Formula, Symmetry, Method, Result
MoO4Sb2, C2/m, ML-r2SCAN+rVV10, cohesive energy 4.73 eV/atom
Ta6V3O11, R-3m, ML-r2SCAN+U, density 10.0 g/cm³
Ba2LaS5Tl, Cmc21, ML-r2SCAN+rVV10, isochoric specific heat at 298 K 0.273 J/(g K)
Mg4Pt7Ga6, Im-3m, ML-r²SCAN, reflectance (450 nm) 51.2 %
Al4Fe3O24P6, P-1, ML-r2SCAN+U, largest spin moment within a sphere 3.54 μB
CsHfF5, Cmce, ML-r²SCAN, estimated band gap with spin-orbit coupling 7.51 eV
MgO3Se, P63, ML-HSE06, estimated least direct gap 6.11 eV
AsNdOZn, R-3m, ML-r2SCAN and HSE06, strongest infrared line 342 cm-1
AgBa8In5, I-4, ML-r²SCAN, interband ε2 (1 eV) 25.1
AgBIr, Fdd2, ML-r²SCAN, resistivity times mean free path along best axis 24.5 ×10⁻¹⁶ Ω m²
Cu2CdSiTe3Pd, Cm, ML-r²SCAN, mean phonon frequency 139 cm-1
CaO3Ti, R3m, ML-r²SCAN, largest clamped film e31f 8.2 C/m²
InSc3Zr2, Cmmm, ML-r²SCAN, unscreened plasma energy of free electrons 2.48 eV
C10H14CrN2NaO8, C2/c, ML-r2SCAN+rVV10, net moment 0.017 μB/atom
Mn5AgGa4, P4/mmm, ML-r²SCAN, reflectance (550 nm) 50.1 %
Y3RhAl2In3, P-62m, ML-r²SCAN, elastic constant (C12) 46 GPa
Pt3Rh3Pb14Se2S3, Cm, ML-r2SCAN+rVV10, unscreened plasma energy of free electrons 2.29 eV
Au2Mg3Sr4, C2/m, ML-r²SCAN, bulk over shear modulus 2.25
B2O5Si, P21/c, "ML-PBE0, of the electrons alone, at long wavelengths", refractive index 1.587
ordered CsSe0.5S0.5, Imm2, ML-r2SCAN+rVV10, vibrational free energy (50 K) 15.7 meV/atom
BaCaN, Cmcm, ML-r2SCAN+rVV10, interband ε2 (1.5 eV) 1.31
Cl5Rb2Sb, I4mm, ML-r2SCAN+rVV10 shifted to the HSE06 gap, efficiency of an ideal solar cell 0.5 μm thick by direct absorption 0.0 %
GeTe4W2, P2/m, ML-r2SCAN+rVV10, universal anisotropy index 3.8
CsKZrS3, C2/m, ML-r2SCAN+rVV10, vibrational free energy (600 K) -182 meV/atom